Estimated by a model fitted to DFT

| formula | symmetry | case | method | remark | result |
|---|---|---|---|---|---|
| h-BN | - | F-on-N substitution and Ge at a site normally held by B side by side | ML-HSE06 | - | binding energy at E_F = the conduction band's bottom 2.18 eV |
| HfO2 | Pca21 | migration of interstitial iron, polar orthorhombic, charge 0 | estimated r2SCAN | - | long-range migration barrier 1.52 eV |
| TiO2 | - | F atom at an interstitial site, q = -1, rutile | ML-estimated r2SCAN | - | rate-limiting migration barrier 0.48 eV |
| crystalline InGaZnO4, with Ga and Zn ordered in rows | - | Y on Zn's site next to Zr on Zn's site | estimated HSE06 | - | neutral-state association energy -0.45 eV |
| zinc-blende GaP | F-43m | Mg on Ga's site next to interstitial F | ML-estimated HSE06 | - | equilibrium binding energy at mid-gap -0.01 eV |
| α-quartz SiO2 | - | nearest-neighbor pair of a H interstitial and Cd in place of one Si atom | ML-predicted HSE06 | shallow levels aren't counted | energy of the 0/-1 transition above the valence band top 1.7 eV |
| zinc-blende GaAs | - | interstitial Fe atom, q = 0 | ML-HSE06 | - | energy barrier for diffusion (excluding formation) 0.53 eV |
| 4H-SiC | P63mc | As occupying one C site next to B on the C sublattice | ML-estimated HSE06 | - | binding energy (attraction positive) for As_C(+1) + B_C(0) → As_C–B_C(+1) 0.36 eV |
| α-Al2O3 | - | B substituting for Al immediately neighbouring W on the Al sublattice | surrogate HSE06 | - | stabilization energy of the pair in B_Al(0) + W_Al(0) → B_Al–W_Al(0) 0.47 eV |
| germanium | - | Cu at an interstitial site and interstitial Ge side by side | ML-predicted HSE06 | shallow levels aren't counted | ε(+3/+1) − E_V 0.07 eV |
| MgO | - | Mg-site Ba with an adjacent Mg vacancy carrying total charge -2, rock-salt | surrogate r2SCAN | - | migration enthalpy 2.64 eV |
| zinc-blende ZnSe | - | Se at an interstitial site in the first coordination shell of B at a site normally held by Zn | ML-predicted HSE06 | - | binding energy (positive if they attract) (B_Zn(+1) + Se_i(0) → B_Zn–Se_i(+1)) 0.72 eV |
| Si | - | Au interstitial in the -1 charge state, diamond-cubic | estimated r2SCAN | - | energy barrier for diffusion (excluding formation) 0.59 eV |
| tetragonal SrTiO3 | - | Na_Ti-Be_i complex | ML-predicted HSE06 | shallow levels aren't counted | +1/-1 ionization level above the VBM 0.98 eV |
| hexagonal La2O3 | - | substitutional Be on the La site as a nearest neighbour of C at a site normally held by La | ML-estimated HSE06 | - | fixed-charge binding energy for Be_La(-1) + C_La(-3) → Be_La–C_La(-4) 0.39 eV |
| β-Ga2O3 | - | vacancy-assisted W on Ga sites (with V_Ga), q = -2 | ML-predicted r2SCAN | - | migration enthalpy 2.89 eV |
| 2H-AlN | - | nearest-neighbor pair of tin on the aluminum site and an As_N substitution | ML-predicted HSE06 | shallow levels aren't counted | transition level above valence band (+2/+1) 0.59 eV |
| wurtzite GaN | - | single Na atom replacing Ga as a nearest neighbour of the Mn_i defect | ML-HSE06 | shallow levels aren't counted | ε(+1/0) − E_V 1.52 eV |
| monoclinic ZrO2 | - | H_i-K_i pair | estimated HSE06 | - | energy lowering upon pairing, H_i(+1) + K_i(+1) → H_i–K_i(+2) -0.02 eV |
| In2O3 | - | Se on the O site paired with a O vacancy, q = 0, bixbyite | estimated r2SCAN | - | migration barrier 2.71 eV |
| quartz-type GeO2 | - | Br on O moving with a neighbouring V_O in charge state +1 | surrogate r2SCAN | - | energy barrier for diffusion (excluding formation) 3.42 eV |
| HfZrO4 | Pc | Ga_Zr-Si_Zr pair, an ordered alloy | ML-predicted HSE06 | - | binding energy (positive if they attract) (Ga_Zr(-1) + Si_Zr(+1) → Ga_Zr–Si_Zr(0)) 0.65 eV |
| zinc-blende CdTe | - | Ag on Cd's site next to As on Te's site | ML-predicted HSE06 | - | binding energy at E_F = the valence band's top 0.41 eV |
| C | Fd-3m | Si substituting for C with B occupying one C site as its nearest neighbour | ML-estimated HSE06 | - | binding energy (attraction positive) for B_C(-1) + Si_C(0) → B_C–Si_C(-1) -1.37 eV |